Approximate values from a learned model for possibly hypothetical materials (not first-principles results)

Sr2Hf2Au3 (R-3m) by ML-r2SCAN => interband imaginary permittivity ε″ at 1.25 eV 21.2
CrCuSe4 (P2/c) by ML-r2SCAN => interband imaginary permittivity ε″ at 1.25 eV 12.4
GaPSe2S2 (C2) by ML-r²SCAN+rVV10 => formation energy per atom including spin-orbit coupling -0.46 eV atom⁻¹
BiAtBr2 (C2/m) by ML-r²SCAN+rVV10 shifted to the HSE06 gap => estimated onset–gap separation (E_onset − E_gap) 0.229 eV
YLa6Ga2 (Pc) by ML-r2SCAN => interband imaginary permittivity ε″ at 3 eV 9.8
Y3SbB (Pm-3m) by ML-r2SCAN => bare Drude plasma energy 3.19 eV
Al4Te3Se2S (I41md), calculated at 300 K by ML-r²SCAN+rVV10 => phonon frequency at which cumulative κ_lat reaches 50% of the total 28.0 cm-1
rhombohedral LaAlO3(0001)/MoSe2(0001) heterojunction by ML-r²SCAN+rVV10 with HSE06 band edges => conduction band offset (film relative to the substrate) 1.91 eV